Estimated by a model fitted to DFT

1. interface between Zr(0001) and Y-terminated YB2(0001): ML-estimated r2SCAN+rVV10 (remark: this method has passed no lab check, and failed one on pairs that react) interfacial cleavage energy 2.51 J/m2
2. TaN(10-11) [P-62m]/tetragonal TiGa3(112): ML-estimated r2SCAN+rVV10 work of separation (WoS) 2.85 J/m2
3. tetragonal Ni3P(110)/cubic Ir(111): ML-estimated r2SCAN+rVV10 work of separation (WoS) 3.54 J/m2
4. tetragonal TaMoN(001)/hexagonal MoTe2(0001): ML-estimated r2SCAN+rVV10 (remark: this method failed a lab check: work of separation) work of separation (WoS) 0.89 J/m2
5. cubic Ni(100)/tetragonal Ag2ZnSnS4(001): ML-estimated r2SCAN+rVV10 (remark: this method failed a lab check: work of separation) work of separation (WoS) 2.3 J/m2
6. rhombohedral Y2C(0001)/rhombohedral KLaS2(10-14): ML-estimated r2SCAN+rVV10 (remark: this method failed a lab check: work of separation) work of separation (WoS) 0.84 J/m2
7. cubic YbIn(100)/orthorhombic Cd2GeAs4(001): ML-estimated r2SCAN+rVV10 (remark: this method failed a lab check: work of separation) work of separation (WoS) 1.8 J/m2
8. orthorhombic BeO2H2(011)/cubic Li3Sb(111): ML-estimated r2SCAN+rVV10 work of separation (WoS) 0.55 J/m2
9. cubic PdGa(110)/hexagonal TiSe(10-10): ML-estimated r2SCAN+rVV10 work of separation (WoS) 1.5 J/m2
10. cubic YbIn(111)/cubic CdTe(100): ML-estimated r2SCAN+rVV10 (remark: this method failed a lab check: work of separation) work of separation (WoS) 1.21 J/m2
11. tetragonal MoO2(101)/monoclinic AlGa3N4(010) [wurtzite (11-20)]: ML-estimated r2SCAN+rVV10 (remark: this method failed a lab check: work of separation) work of separation (WoS) 2.71 J/m2
12. cubic SrS(100)/orthorhombic CaCl2(010): ML-estimated r2SCAN+rVV10 work of separation (WoS) 0.52 J/m2
13. rhombohedral KLaO2(10-14)/cubic CaO(100): ML-estimated r2SCAN+rVV10 work of separation (WoS) 0.54 J/m2
14. cubic InTe(110)/cubic ScNiSb(110): ML-estimated r2SCAN+rVV10 (remark: this method failed a lab check: work of separation) work of separation (WoS) 1.89 J/m2
15. V(110) on ZnGa2O4(001) (spinel structure): ML-estimated r2SCAN+rVV10 (remark: this method failed a lab check: a work of adhesion's change between two substrates) interfacial cleavage energy 2.49 J/m2
16. cubic NdSb(100)/tetragonal IrO2(110): ML-estimated r2SCAN+rVV10 work of separation (WoS) 2.7 J/m2
17. cubic PbTe(111)/tetragonal BaTe3(101): ML-estimated r2SCAN+rVV10 work of separation (WoS) 0.44 J/m2
18. tetragonal Mn2Au(001)/tetragonal SrMoO4(001): ML-estimated r2SCAN+rVV10 (remark: this method failed a lab check: work of separation) work of separation (WoS) 1.16 J/m2
19. R-3m As(0001) on Im-3m W(111): ML-estimated r2SCAN+rVV10 work of separation (WoS) 2.92 J/m2
20. I4/mcm CoSn2(100) on Fm-3m DyH2(111): ML-estimated r2SCAN+rVV10 work of separation (WoS) 1.41 J/m2
21. cubic KMgH3(110)/hexagonal CuScO2(11-20): ML-estimated r2SCAN+rVV10 work of separation (WoS) 1.16 J/m2
22. interface between W(110) and W2B(101): ML-estimated r2SCAN+rVV10 (remark: this method has passed no lab check, and failed one on pairs that react) interfacial cleavage energy 5.7 J/m2
23. orthorhombic PtGe(001)/tetragonal Cu2WS4(001): ML-estimated r2SCAN+rVV10 (remark: this method failed a lab check: work of separation) work of separation (WoS) 0.47 J/m2
24. hexagonal AlB2(10-12)/orthorhombic KAuO2(010): ML-estimated r2SCAN+rVV10 (remark: this method failed a lab check: work of separation) work of separation (WoS) 1.05 J/m2
25. cubic Cu3Au(110)/6H SiC(10-10): ML-estimated r2SCAN+rVV10 (remark: this method failed a lab check: work of separation) work of separation (WoS) 3.04 J/m2
26. P63/mmc Tm(10-11) on P63/mmc Os(0001): ML-estimated r2SCAN+rVV10 work of separation (WoS) 4.23 J/m2
27. P63/mcm Zr5Al3C(0001) on P63/mmc Ti3AlC2(0001): ML-estimated r2SCAN+rVV10 work of separation (WoS) 3.89 J/m2
28. cubic Al(100)/monoclinic La2SiO5(010): ML-estimated r2SCAN+rVV10 (remark: this method failed a lab check: work of separation) work of separation (WoS) 0.86 J/m2
29. Fm-3m Ag(100) on F-43m HoAuSn(110): ML-estimated r2SCAN+rVV10 (remark: this method failed a lab check: work of separation) work of separation (WoS) 1.91 J/m2
30. W(110) [Pm-3n]/orthorhombic PbCl2(101): ML-estimated r2SCAN+rVV10 (remark: this method failed a lab check: work of separation) work of separation (WoS) 1.58 J/m2
31. trigonal HfTe2(0001)/orthorhombic Ag3PSe4(010): ML-estimated r2SCAN+rVV10 (remark: this method failed a lab check: work of separation) work of separation (WoS) 0.29 J/m2
32. tetragonal BaTiO3(110)/monoclinic Ca3WO6(010): ML-estimated r2SCAN+rVV10 work of separation (WoS) 2.51 J/m2